Formula  Symmetry  Case  Functional  Remark  Result
In3VO4  P63  indium self-interstitial, in the growth that favours it most  ML-r²SCAN with HSE06 band edges  further charges may be stable  defect formation enthalpy with the Fermi energy at midgap 0.88 eV
La2YMg2  I4/mmm  (105) surface  ML-DFT-PBEsol  -  surface formation energy 0.91 J/m^2
Sr3In2O6  I4/mmm  -  ML-r²SCANh  -  electronic contribution to the dielectric constant 3.71
largely disordered Hf3Pd/amorphous Al2O3 gate stack, with 2 interfacial O atoms per nm²  -  -  ML-DFT-r2SCAN  a learned potential made the glass  unrelaxed work of separation 3.71 J/m^2
NiRe/amorphous ZrO2 gate stack  -  -  ML-DFT-r2SCAN  a learned potential made the glass; this method failed a lab check  EWF 4.32 eV
I222 Ag2BaSnS4(001) covered by F-43m BeSe(110)  -  -  ML-r²SCAN+rVV10  this method failed a lab check  W_sep 0.39 J/m^2
Pnma Ca2SiO4(100)/R-3c NdAlO3(11-20) junction  -  -  ML-r²SCAN+rVV10 with HSE06 band edges  4f levels left out  valence band offset (Ca2SiO4 relative to NdAlO3) -0.04 eV
Tm3Ta14ReGe27  Pmm2  -  ML-DFT-r2SCAN  4f levels left out  estimated bandgap energy 0.00 eV
Fe4Al4Ge  P4/m  -  ML-r²SCAN, quasi-harmonic to first order  -  direction-averaged linear expansion coefficient αL(300 K) computed with the r2SCAN functional 12.4 10⁻⁶/K
YRhGa2  Cmcm  (111) surface  ML-r²SCAN+rVV10  -  E_vac − EF 3.92 eV
amorphous La29Ni24Ti24Sc23 oxide  -  -  ML-r²SCAN+rVV10  a learned potential made the glass  volumetric mass density 5.12 g cm⁻³
Te7Cd  Fm-3m  (111) surface  ML-DFT-r2SCAN  -  surface formation energy 0.16 J/m^2
Li3Mg2Ni2RuO8  Cmm2  (111) surface, from the bulk band edges  ML-DFT-HSE06  -  E_vac − E_VBM 5.55 eV
ScPd3Ag2  P6/mmm  (11-21) surface  ML-DFT-r2SCAN  -  E_vac − EF 4.43 eV
Ni(001) on NaTaO3(010) (orthorhombic perovskite structure)  -  -  ML-r²SCAN+rVV10  this method failed a lab check  W_sep 0.87 J/m^2
Ru2ZnGa2  P4/mbm  -  ML-DFT-r2SCAN  -  shear modulus 82 GPa